A fitted model's guesses for possibly hypothetical materials.

At the ML-HSE06 + spin-orbit coupling level, the In0.5Ga0.5As0.875Sb0.125/In0.1875Al0.8125As0.4375Sb0.5625 interface grown on AlAs0.3125Sb0.6875(001) (remark: this method failed a lab check) shows a barrier height for holes going from In0.5Ga0.5As0.875Sb0.125 to In0.1875Al0.8125As0.4375Sb0.5625 of 0.12 eV.
At the ML-r²SCAN level, a EuGe6(110) slab (Cmcm) shows an E_surf of 0.61 J m⁻².